Estimates, from a fitted model

# ML-estimated bandgap [eV]; ML-estimated thermal conductivity [W/(m K)]; ML-estimated Knoop hardness [GPa]
Ag0.65Bi0.45Br0.47I1.53 = 1.69 0.21 0.59
SiSe0.4S1.6 = 2.98 4.9 1.70
SrSbCl0.9F0.1O2 = 3.62 1.3 2.16
In0.39Sn0.61Bi2Te4 = 0.25 0.57 0.65
Rb4SrNdBr9 = 5.12 0.48 0.444
Li3Nb0.7Ta0.3O4 = 4.38 1.9 5.01
Rb3YbPr3SmSe9 = 1.85 0.9 1.99
Cs0.6Li0.4InI4O12 = 4.17 1.0 2.51